Machine-learning estimates, not calculations

Within ML-r2SCAN+rVV10, Fm-3m Cu(100) on P4/mbm Ta3B2(100) is found to have a separation work of 3.84 J/m2.

Within ML-r2SCAN+rVV10, Pnma TiSi(001) on Pmmn RuB2(001) is found to have a separation work of 3.46 J/m2.